# Estimates from a network trained on simulations for known or invented materials (not calculations)

With ML-r2SCAN+rVV10 on a learned potential's paths, we obtain for Y migration by the interstitial mechanism in YTe3 (space group C2221) (path: the easiest) a diffusion energy barrier of 0.7 eV.
With ML-r2SCAN on a learned potential's paths, we obtain for gadolinium vacancy (V_Gd) diffusion in trigonal Gd2O3 (space group P-3m1) (ion charge: 3, path: the easiest) a diffusion energy barrier of 2.6 eV.
Calculations on cadmium diffusing interstitially in rhombohedral CdVO3 (space group R-3) (ion charge: 1, path: the easiest) with ML-r2SCAN on a learned potential's paths yield a diffusion energy barrier of 0.3 eV.
Calculations on magnesium vacancy (V_Mg) diffusion in monoclinic Mg3HgO4 (space group Cm) (ion charge: 2, path: the easiest) with ML-HSE06 on a learned potential's paths yield a diffusion energy barrier of 1.2 eV.
With ML-r2SCAN on a learned potential's paths, we obtain for palladium diffusing interstitially in hexagonal LaYPd4Al2 (space group P-6m2) (path: the easiest) a diffusion energy barrier of 0.7 eV.
Calculations on oxygen vacancy (V_O) diffusion in tetragonal Al2OSe2 (space group P4/nmm) (ion charge: -2, path: the easiest) with ML-r2SCAN+rVV10 on a learned potential's paths yield a diffusion energy barrier of 1.7 eV.
Calculations on S migration by the vacancy mechanism in Bi4Ni2S (space group Fd-3m) (path: the easiest) with ML-r2SCAN on a learned potential's paths yield a diffusion energy barrier of 2.1 eV.
Calculations on vanadium vacancy (v_V) diffusion in monoclinic NpV2PoO8 (space group Cm) (ion charge: 2, path: the easiest) with ML-r2SCAN+U on a learned potential's paths yield a diffusion energy barrier of 2.2 eV.